| Formula | Space group | Functional | Predicted band-gap energy [eV] |
|---|---|---|---|
| Na$_{3}$Ag$_{3}$Se$_{2}$S$_{6}$Br$_{2}$ | No. 160 | ML-r2SCAN+rVV10 | 1.57 |
| Sr$_{2}$MgCr$_{4}$O$_{8}$Fe | No. 11 | ML-r2SCAN meta-GGA | 0.89 |